Predictions of a model fitted to DFT for possibly hypothetical materials

- triclinic Pd5Ni3Se2 (space group P1), (112) surface plane: ML-r²SCAN WF 4.83 eV
- monoclinic RaBiO4 (space group Cm): ML-HSE predicted band gap 1.75 eV
- single-layer PtSe2/In(001): ML-r²SCAN+rVV10 rigid work of separation 0.51 J/m2
- amorphous Si55Ti39Ba6 oxide: ML-r²SCAN+rVV10 (remark: a learned potential made the glass) tensile modulus 68 GPa
- Y4Sc3S8 (space group I4/mmm), (112) surface: ML-r²SCAN WF 2.74 eV
- TiRu contact to CdZnTe2(001): ML-r²SCAN energy per unit interface area 1.14 J/m2
- CuPd2Ag (space group I4/mmm), (114) surface: ML-r²SCAN WF 4.78 eV
- CuMg2GaS4 (space group Pmn21): ML-r²SCAN electronic contribution to the dielectric constant from r2SCAN 5.15
- a-Te–Hf–O (26.7 at.% Te, 6.7 at.% Hf and 66.7 at.% O): ML-r²SCAN+rVV10 (remark: a learned potential made the glass) formation energy per atom -1.60 eV/atom
- film of orthorhombic ZrSi(001) on hexagonal AlN(11-20): ML-r²SCAN+rVV10 with HSE06 band edges (remark: this method failed a lab check) Schottky barrier height for electrons 2.44 eV
- hexagonal GeMo3O6 (space group P6_3/mcm), neutral O-site vacancy, μ_O at the O-rich limit: ML-r²SCAN E_form 4.11 eV
- tetragonal U2MgSrRa4O12 (space group P-42m): ML-r²SCAN rigidity modulus 47.3 GPa
- monoclinic RuMo2NbTa8Tm (space group C2/m), (001) surface plane: ML-r²SCAN WF 3.10 eV
- TiNb5Si (space group P4/mmm): ML-r²SCAN rigidity modulus 50 GPa
- Sn in Cu at 700 K: ML-r²SCAN free energy of grain boundary segregation -0.61 eV
- orthorhombic SnBeAsP (space group I2_12_12_1), Al substituting for Be: ML-HSE (remark: further charges may be stable) E(0/+1) - E_VBM 1.34 eV
- Pd(111)–rock salt-type NbN(001) interface: ML-r²SCAN+rVV10 (remark: this method failed a lab check) work of separation W_sep 3.08 J/m2
- Ta(110)–Ga2O3(010) (β-gallia type) interface: ML-r²SCAN+rVV10 (remark: this method failed a lab check) work of separation W_sep 3.48 J/m2
- Sr3LaFe2Sb2O12 (space group P1), (112) surface: ML-r²SCAN surface energy per unit area 1.08 J/m2
- Ir(001)–matlockite-type LaOBr(001) interface: ML-r²SCAN+rVV10 (remark: this method failed a lab check) work of separation W_sep 0.65 J/m2
- Zn2Sn2AsP3 (space group C2), interstitial H, in the growth that favours it most: ML-r²SCAN with HSE06 band edges (remark: further charges may be stable) defect formation energy at mid-gap 1.53 eV
- Ni(001) on BeAl2O4(101) (olivine structure): ML-r²SCAN+rVV10 with HSE06 band edges Schottky barrier height for electrons 4.55 eV
- single-layer ZrS2/Cd(0001): ML-r²SCAN+rVV10 with HSE06 band edges (remark: this method failed a lab check) Schottky barrier height for electrons 0.27 eV
- tetragonal Ba2SnO4(001)/orthorhombic AlGaN2(010) [wurtzite (10-10)], fit 2: ML-r²SCAN+rVV10 (remark: this method failed a lab check) work of separation W_sep 1.09 J/m2
- tetragonal Hf6Mg3Mn2Te18W19 (space group I-4): ML-r²SCAN predicted band gap 0.00 eV
- tetragonal Co5Au4 (space group P4/mmm), (211) surface plane: ML-r²SCAN WF 4.82 eV
- amorphous La80Zr20 oxide: ML-r²SCAN (remark: a learned potential made the glass) ε_s 26.4
- amorphous B60Ta26Ge14 oxide: ML-r²SCAN+rVV10 (remark: a learned potential made the glass) tensile modulus 50.8 GPa
- triclinic AlMo2Ge3 (space group P1): ML-r²SCAN bulk modulus 176 GPa
- rhombohedral PrKSe2 (space group R-3m): ML-r²SCAN and r²SCAN+rVV10 electronic contribution to the dielectric constant 5.17
- film of cubic MgAu(110) on cubic C(100): ML-r²SCAN+rVV10 with HSE06 band edges (remark: this method failed a lab check) Schottky barrier height for electrons 4.43 eV
- MnFe2O5 (space group Cmcm): ML-HSE predicted band gap 2.49 eV